# Values estimated by a neural network

Calculations on Sr3NiScO6 in C2/c with ML-r2SCAN+U yield a valence-band hole effective mass of 4 m_e.
With ML-r2SCAN+rVV10, we obtain for monoclinic KAlSe2 (potassium aluminum selenide) in C2/c a valence-band hole effective mass of 1.5 m_e.
Calculations on triclinic Sr2MoO5 (strontium molybdenum oxide) in P1 with ML-r²SCAN yield a valence-band hole effective mass of 7 m_e.
Calculations on tetragonal Hg1 Mg1 P4 Si2 in I-4 with ML-r2SCAN+rVV10 yield a valence-band hole effective mass of 0.6 m_e.
With ML-r2SCAN+U, we obtain for Sr2MnRuO6 in P1 a valence-band hole effective mass of 1.4 m_e.
Calculations on monoclinic La2 Pb1 S9 Sc2 Zr1 in C2/c with ML-r2SCAN+rVV10 yield a valence-band hole effective mass of 1.0 m_e.
Calculations on trigonal KZnInCl6 (potassium zinc indium chloride) in P312 with ML-r2SCAN+rVV10 yield a valence-band hole effective mass of 9 m_e.
With ML-r2SCAN+U, we obtain for CaMg3Pd4F24 in R-3 a valence-band hole effective mass of 14 m_e.
With ML-r²SCAN, we obtain for orthorhombic Ge1 N4 Sn1 Zn2 in Ccce a valence-band hole effective mass of 1.0 m_e.
With ML-r2SCAN+rVV10, we obtain for orthorhombic K2CaCdP2 (potassium calcium cadmium phosphide) in Ibam a valence-band hole effective mass of 1.4 m_e.
With ML-r²SCAN, we obtain for Rb8Li8Mg7FeO16 in Cm a valence-band hole effective mass of 35 m_e.
Calculations on GaAlSb2 in P-4m2 with an ML model of a calculation of effective masses (r2SCAN on HSE06's structure, without spin-orbit coupling) yield an average hole effective mass of 0.32 m_e.
Calculations on tetragonal O12 P4 Ra1 Rb2 in P4/nbm with ML-r²SCAN yield a valence-band hole effective mass of 4 m_e.
With ML-r2SCAN+rVV10, we obtain for orthorhombic P1 Sb1 Sr3 in Pnma a valence-band hole effective mass of 1.2 m_e.
With ML-r2SCAN+U, we obtain for double perovskite Sr2SmSbO6 a valence-band hole effective mass of 5 m_e.
Calculations on monoclinic Ac2Ba2O5 (actinium barium oxide) in C2/m with ML-r²SCAN yield a valence-band hole effective mass of 2.1 m_e.
Calculations on Li2Hf3OBr12 in R-3m with ML-r²SCAN yield a valence-band hole effective mass of 3.2 m_e.
With ML-r²SCAN, we obtain for rhombohedral Ga2 Ge1 O5 in R-3m a valence-band hole effective mass of 3 m_e.
With ML-r²SCAN, we obtain for orthorhombic scandium borate in Pnma a valence-band hole effective mass of 2.3 m_e.
With ML-r2SCAN+rVV10, we obtain for orthorhombic SrCaSc4Te8 (strontium calcium scandium telluride) in Pccm a valence-band hole effective mass of 0.4 m_e.
With ML-r2SCAN+rVV10, we obtain for monoclinic arsenic pentasulfide in P21/c a valence-band hole effective mass of 2.0 m_e.
With ML-r2SCAN+U, we obtain for rhombohedral B2 Ba2 O6 Sn1 in R-3m a valence-band hole effective mass of 1.6 m_e.
With ML-r2SCAN+rVV10, we obtain for CsYTeS in R3m a valence-band hole effective mass of 0.7 m_e.
With ML-r²SCAN, we obtain for cubic Ra2YbPaO6 (radium ytterbium protactinium oxide) in Fm-3m a valence-band hole effective mass of 3.1 m_e.
With ML-r²SCAN, we obtain for orthorhombic Eu2 O5 Si1 in Cmcm a valence-band hole effective mass of 5 m_e.
With ML-r²SCAN, we obtain for SrAl2GeO6 in C2/c a valence-band hole effective mass of 3.2 m_e.
With ML-r2SCAN+rVV10, we obtain for Na2CdGe2Se6 in Cc a valence-band hole effective mass of 1.5 m_e.
With ML-r2SCAN+rVV10, we obtain for tetragonal I11 In5 La1 Sb1 in I-4 a valence-band hole effective mass of 1.2 m_e.
With ML-r2SCAN+rVV10, we obtain for triclinic C8H9Br2NO4 in P-1 a valence-band hole effective mass of 7 m_e.
Calculations on hexagonal Ba2MgIrO6 (barium magnesium iridium oxide) in P63mc with ML-r²SCAN yield a valence-band hole effective mass of 4 m_e.
Calculations on HfV2O5 in Cmc21 with ML-r2SCAN+U yield a valence-band hole effective mass of 9 m_e.
With ML-r²SCAN, we obtain for orthorhombic Ba1 F3 In5 O7 in Cmc21 a valence-band hole effective mass of 5 m_e.